Within ML-r²SCAN, the Mg-In-Sn compound MgInSn<sub>4</sub> (space group I4/mcm, no. 140) is found to have a lattice vibrational free energy at 1000 K of -542 meV atom⁻¹.

Within ML-r²SCAN, Ba2SrGa8As9Rh4 (space group P3) is found to have a Re(ε) at 633 nm of 11.9.

the Ti-Al-Cr compound TiAl<sub>2</sub>Cr<sub>2</sub> (space group Cmcm, no. 63) was studied in ML-r²SCAN, where its figure of merit ρλ along the optimal transport axis equals 14.1 ×10⁻¹⁶ Ω m².

EuRuSi<sub>2</sub> (europium ruthenium silicide) (space group P2<sub>1</sub>/m, no. 11) was studied in ML-r²SCAN, where its reflectivity for light of wavelength 650 nm equals 43.5 %.

Within ML-r²SCAN, the Sc-Ir-Zn-Pd compound Sc<sub>4</sub>IrZn<sub>2</sub>Pd (space group R-3m, no. 166) is found to have a 44 component of the elastic stiffness tensor in Voigt notation of 43.9 GPa.

La3ONSe2 (space group C2/m) was studied in ML-r2SCAN and HSE06, where its frequency of the highest polar LO mode equals 579 1/cm.

Mn3Sn2PbCl12 (space group P-1) was studied in ML-r2SCAN+rVV10 shifted to the HSE06 gap, where its photon energy at which the direct absorption coefficient reaches 1 μm⁻¹ equals 3.85 eV.

CsAgMnCl<sub>4</sub> (cesium silver manganese chloride) (space group P2<sub>1</sub>/m, no. 11) was studied in ML-r2SCAN+U+rVV10, where its separation between the lowest conduction band and the next one of the same spin equals 0.69 eV.